About these data: all values are estimated by a machine-learned model of the named method and are neither calculated nor measured. Some random noise has been added.

This section concerns the F_i defect attached to a vacant site bordered by four N in substitutional positions in silicon, whose interstitial trapping energy (energy before capture minus energy after, neutral charge states throughout) in surrogate HSE06 is 1.5 eV.
What does surrogate r2SCAN give for the segregation energy (dopant energy at the best interface site minus that inside the semiconductor) of a single Sc interstitial in the interfacial region of Er5Si3/SiGe(001) (remark: an idealized interface)? -2.7 eV.
Here the segregation energy (negative when the best interface site is more stable than a site inside the semiconductor) for a single B atom replacing Si at the junction of Lu5Si3 and Si(001) (remark: an idealized interface) is given by surrogate r2SCAN as -1.0 eV.
Next is Co(0001) on SiO2(0001) (quartz structure) with 6.5 N atoms per square nanometre where the two meet (remark: not checked against measurements), where surrogate r2SCAN puts the relaxed separation work at about 0.2 J/m2.
For a system consisting of an interface holding F at 1/2 monolayer coverage between Au(111) and rock salt-type BaO(001) (remark: this method failed a lab check: a work of adhesion's change between two substrates), the surrogate r2SCAN+rVV10 work of separation is about 1.0 J/m².
[surrogate r2SCAN] The dopant segregation energy for an interface between CrGe and Si(111) containing the B-on-Si substitution (remark: an idealized interface) is -0.3 eV.
Note on the Ag interstitial bound to the vacancy-centred Bi2V cluster in germanium (remark: all defects neutral): interstitial-to-cluster binding energy with surrogate HSE06 is about 2.4 eV.
The value we adopt for the surrogate HSE06 association energy (energy released on pairing, with all species neutral) of the nearest-neighbour pair of a single Mo atom replacing Si and a vacancy left by a missing N atom in orthorhombic Si2N2O is 3.8 eV.
In the surrogate r2SCAN+rVV10 description of the Nb(110)/LaOCl(001) (matlockite structure) boundary decorated with O at a dose of 5.9e14 cm^-2 (remark: this method failed a lab check: a work of adhesion's change between two substrates), the impurity-modified work of separation is about 1.08 J/m2.
We report the surrogate r2SCAN interface segregation energy (lowest-energy interface site minus semiconductor bulk site) for the Bi-on-Ge substitution at an interface site in the ScGe (CrB type)/Ge(111) stack (remark: an idealized interface) as -0.84 eV.
Based on surrogate r2SCAN, the segregation energy (dopant energy at the best interface site minus that inside the semiconductor) for the Ga_Ge substitutional defect at the interface that Ge(110) forms with HfSi (FeB type) (remark: an idealized interface) is estimated at -0.5 eV.
Applied to the Ru interstitial next to the Au_i defect in SiGe, ordered as zinc blende (the real alloy is random), surrogate HSE06 gives the pair stabilization energy (energy saved by combining two neutral defects into a neutral complex) as about 0.7 eV.
Result for an interstitial Cu atom at the interface that Ge(001) forms with YPb3 (remark: an idealized interface), surrogate r2SCAN level, segregation energy (energy change on moving the dopant from inside the semiconductor to its most stable interface site): -1.82 eV.
The table lists the surrogate r2SCAN+rVV10 work of separation for a film of Ag(111) on SrO(001) (rock salt structure) with Cl at 8.3 atoms per nm² at the interface (remark: this method failed a lab check: a work of adhesion's change between two substrates) as about 1.0 J/m².
